ML-r2SCAN meta-GGA predicts that Nb3Zn2Zr (#123) has a plasma frequency of 4.65 eV.
ML-r2SCAN meta-GGA predicts that C12H20O4 (#4) has an ε(0) of 3.62.